However they are worded, all statements below give machine-learned estimates of the named method's results, not calculations or measurements. Some random noise has been added.

Turning to a complex of a chromium interstitial defect and a boron monovacancy (Crᵢ–V_B) in zinc blende BAs, the estimated hybrid DFT (HSE06) association energy for neutral pair from neutral constituents (energy cost of separating the pair) amounts to 2.9 eV.
In estimated DFT (r2SCAN), the bulk-to-interface transfer energy (dopant energy at the best interface site minus that in the semiconductor) associated with one Bi atom in place of a host Si atom sitting between the TiPt3 film and the Si(111) surface (remark: an idealized interface) is -1.7 eV.
Method: estimated hybrid DFT (HSE06); property: complex binding energy (energy released on pairing) for neutral defects; structure: a defect pair of a substitutional arsenic impurity at the oxygen site and a substitutional carbon impurity at the oxygen site in α-tin monoxide; value: 0.4 eV.
In estimated r2SCAN+rVV10, the interfacial work of separation associated with KCl(110) covered first with 1.2e15 atoms/cm² of P and then with Pt(001) (remark: this method failed a lab check: a work of adhesion's change between two substrates) is 0.4 J m-2.
